However they are worded, all statements below give machine-learned estimates of the named method's results, not calculations or measurements. Some random noise has been added.

Density functional theory with ML-estimated r2SCAN puts the segregation energy (negative when the best interface site is more stable than a site inside the semiconductor) for the Si_Ge substitutional defect where ScGe (CrB type) meets Ge(001) (remark: an idealized interface) at -0.30 eV.
The interface segregation energy for the O_i defect placed at the YB2 (relaxed from COD 1510853)-on-Si(111) interface (remark: an idealized interface), according to ML-estimated r2SCAN, is -1.9 eV.
The short answer is that the ML-estimated r2SCAN segregation energy (dopant energy at the best interface site minus that inside the semiconductor) for one Ag atom in an interstitial position at the interface that Si(110) forms with Re (hcp) (remark: an idealized interface) is about -1.7 eV.
With the ML-estimated r2SCAN functional, the interface segregation energy (referenced to the dopant inside the semiconductor, negative if the best interface site attracts it) for the Co interstitial at the interface that Ge(001) forms with Ti5Ge3 (remark: an idealized interface) works out to -2.4 eV.
The entry for a single Zn atom replacing Si where Au (fcc) meets Si(001) (remark: an idealized interface) records the ML-estimated r2SCAN solute segregation energy (energy with the dopant at its preferred interface site less that with it in the semiconductor) as about -1.31 eV.
Checked the ML-estimated r2SCAN dopant segregation energy (best interface site relative to the semiconductor interior, negative if the interface is preferred) for a single Se atom replacing Si at the plane of contact between NbAu2 and Si(111) (remark: an idealized interface) and got -1.41 eV.
The bulk-to-interface transfer energy (dopant energy at the best interface site minus that in the semiconductor) for Li at an interstitial site at the interface of Ge(111) with an overlayer of YRh5 (remark: an idealized interface), according to ML-estimated r2SCAN, is -0.1 eV.
Within ML-estimated r2SCAN, the segregation energy per dopant atom for Te at a site normally held by Si in the interfacial region of K/Si(111) (remark: an idealized interface) comes to -2.75 eV.
The short answer is that the ML-estimated r2SCAN segregation energy (best interface site versus semiconductor bulk, negative values favour pile-up) for Sn on the Ge sublattice at an interface site in the TaNi2Ga (relaxed from COD 1522471)/Ge(001) stack (remark: an idealized interface) is about -0.3 eV.
For the dopant segregation energy (positive if the dopant prefers the semiconductor interior to every interface site) of Zn at a site normally held by Si located at the Si(001)/TaAl3 boundary (remark: an idealized interface), ML-estimated r2SCAN yields about -1.66 eV.
Property: best-site segregation energy; system: Sn occupying one Si site placed at the Pt-on-Si(001) interface (remark: an idealized interface); ML-estimated r2SCAN value: about -0.9 eV.
ML-estimated r2SCAN | W at an interstitial site at an interface site in the PdSi (MnP type)/Si(110) stack (remark: an idealized interface) | dopant segregation energy | -2.0 eV
The ML-estimated r2SCAN prediction for the segregation energy (minimum dopant energy over interface sites minus its energy within the semiconductor) of an interstitial Ni atom at the plane of contact between Lu5Si3 (relaxed from COD 7222809) and Si(001) (remark: an idealized interface) is -1.8 eV.
Checked the ML-estimated r2SCAN dopant segregation energy for a single P atom replacing Ge at the plane of contact between HfC and Ge(111) (remark: an idealized interface) and got about -2.3 eV.
